Estimated by a model fitted to DFT

At the estimated r²SCAN+rVV10 level, rhombohedral TlBiTe$_{2}$(10$\bar{1}$4) on a cubic CeO$_{2}$(111) substrate shows a work of separation (WoS) of 0.5 J/m².